According to ML-hybrid DFT (HSE06), the Ti self-interstitial ($\mathrm{Ti_{i}}$) in calcium titanium oxide Ca$_{3}$Ti$_{2}$O$_{6}$ (space group C2/m, no. 12) (remark: further charges may be stable) has a transition level above valence band (+1/0) of 1.80 eV.
At the ML-r2SCAN+rVV10 with HSE06 band edges level, Ti replacing In (TiIn) in indium arsenide InAs (space group F$\bar{4}$3m, no. 216) (remark: further charges may be stable) shows a transition level above valence band (+1/0) of 0.24 eV.
At the ML-r2SCAN+rVV10 with HSE06 band edges level, In replacing Cd (InCd) in ordered CdTe$_{0.75}$S$_{0.25}$ (space group Pmm2, no. 25) (remark: further charges may be stable) shows a transition level above valence band (+1/0) of 1.33 eV.
According to ML-hybrid DFT (HSE06), Fe replacing Zn (FeZn) in zinc aluminum oxide ZnAl$_{10}$O$_{16}$ (space group R3m, no. 160) (remark: further charges may be stable) has a transition level above valence band (+1/0) of 3.21 eV.
According to ML-r2SCAN with HSE06 band edges, a P vacancy (VP) in Zn$_{2}$SnP$_{2}$Te (space group I$\bar{4}$m2, no. 119) (remark: further charges may be stable) has a transition level above valence band (+1/0) of 0.42 eV.
At the ML-r2SCAN with HSE06 band edges level, an interstitial H atom ($\mathrm{H_{i}}$) in rubidium gallium chromium oxide RbGaCr$_{2}$O$_{8}$ (space group C2/m, no. 12) (remark: further charges may be stable) shows a transition level above valence band (+1/0) of 2.23 eV.
According to ML-hybrid DFT (HSE06), the Ti self-interstitial ($\mathrm{Ti_{i}}$) in silver titanium selenide Ag$_{2}$TiSe$_{3}$ (space group Imm2, no. 44) (remark: further charges may be stable) has a transition level above valence band (+1/0) of 0.82 eV.
According to ML-r2SCAN with HSE06 band edges, an interstitial H atom ($\mathrm{H_{i}}$) in fersmite (CaNb$_{2}$O$_{6}$) (remark: further charges may be stable) has a transition level above valence band (+1/0) of 4.17 eV.
According to ML-r2SCAN with HSE06 band edges, Cu on Mg's site in MgHgZn2S4 (space group I-42m) (remark: further charges may be stable) has a transition level above valence band (+1/0) of 0.40 eV.
According to ML-hybrid DFT (HSE06), F replacing O (FO) in BaMo$_{4}$O$_{8}$(PO$_{4}$)$_{2}$ (space group I$\bar{4}$2m, no. 121) (remark: further charges may be stable) has a transition level above valence band (+1/0) of 1.15 eV.
At the ML-hybrid DFT (HSE06) level, S replacing As (SAs) in strontium arsenide Sr$_{3}$As$_{4}$ (space group Fdd2, no. 43) (remark: further charges may be stable) shows a transition level above valence band (+1/0) of 0.50 eV.
According to ML-DD-RSH-CAM, a Sb vacancy (VSb) in TbSmNiSb$_{2}$Pd (space group R$\bar{3}$, no. 148) (remark: further charges may be stable; 4f levels left out) has a transition level above valence band (+1/0) of 0.22 eV.
At the ML-r2SCAN with HSE06 band edges level, an interstitial H atom ($\mathrm{H_{i}}$) in double perovskite Ba$_{2}$MgMoO$_{6}$ (remark: further charges may be stable) shows a transition level above valence band (+1/0) of 3.01 eV.
According to ML-DD-RSH-CAM, a substitutional Nd impurity at the H site in monoclinic C11H13FO4 (space group No. 5) (remark: further charges may be stable; 4f levels left out) has a transition level above valence band (+1/0) of 4.14 eV.
At the ML-hybrid DFT (HSE06) level, Br on S's site in SnS (space group Pnma) (remark: further charges may be stable) shows a transition level above valence band (+1/0) of 1.18 eV.
At the ML-hybrid DFT (HSE06) level, a Bi antisite on the Hg site in monoclinic BiHgVO5 (space group No. 14) (remark: further charges may be stable) shows a transition level above valence band (+1/0) of 2.91 eV.
At the ML-r2SCAN with HSE06 band edges level, Cu replacing Sr (CuSr) in strontium magnesium sulfide Sr$_{2}$MgS$_{3}$ (space group Pnma, no. 62) (remark: further charges may be stable) shows a transition level above valence band (+1/0) of 0.62 eV.
At the ML-r2SCAN with HSE06 band edges level, O replacing P (OP) in calcium aluminum phosphide CaAl$_{2}$P$_{2}$ (space group P6$_{3}$/mmc, no. 194) (remark: further charges may be stable) shows a transition level above valence band (+1/0) of 0.61 eV.
According to ML-hybrid DFT (HSE06), Se on Cd's site in CdGeSe3 (space group P21) (remark: further charges may be stable) has a transition level above valence band (+1/0) of 0.45 eV.
At the ML-r2SCAN with HSE06 band edges level, Ba replacing Rb (BaRb) in rubidium silver sulfide RbAg$_{3}$S$_{2}$ (space group C2/m, no. 12) (remark: further charges may be stable) shows a transition level above valence band (+1/0) of 1.11 eV.
According to ML-hybrid DFT (HSE06), the N self-interstitial ($\mathrm{N_{i}}$) in yttrium tungsten nitride YWN$_{3}$ (space group C2/c, no. 15) (remark: further charges may be stable) has a transition level above valence band (+1/0) of 1.52 eV.
According to ML-r2SCAN+rVV10 with HSE06 band edges, an Al vacancy (VAl) in aluminum indium gallium arsenide Al$_{2}$In$_{3}$GaAs$_{6}$ (space group R3m, no. 160) (remark: further charges may be stable) has a transition level above valence band (+1/0) of 0.43 eV.
At the ML-r2SCAN with HSE06 band edges level, Si replacing Al (SiAl) in ordered Ga$_{1.5}$Al$_{0.5}$O$_{3}$ (space group R$\bar{3}$, no. 148) (remark: further charges may be stable) shows a transition level above valence band (+1/0) of 5.29 eV.
At the ML-DD-RSH-CAM level, an O vacancy (VO) in Cs$_{4}$Hf$_{3}$O$_{7}$(O$_{2}$) (space group P2$_{1}$/m, no. 11) (remark: further charges may be stable) shows a transition level above valence band (+1/0) of 3.41 eV.